Approximate values from a learned model for real and hypothetical materials.

We ran ML-r2SCAN on a tetragonal Zr4TiN4(310) slab (I4/m) and found that its work function is 2.68 eV.
We ran ML-r2SCAN on an orthorhombic Nb3Hf3N(010) slab (Cmce) and found that its work function is 3.73 eV.